Machine-learning estimates, not calculations

monoclinic HfO2, La_Hf-N_i complex
functional: ML-predicted HSE06
remark: shallow levels aren't counted
+1/0 thermodynamic level below the CBM: 3.56 eV

α-Al2O3, F_i-K_i pair
functional: surrogate HSE06
energy lowering upon pairing, F_i(+1) + K_i(+1) → F_i–K_i(+2): 0.01 eV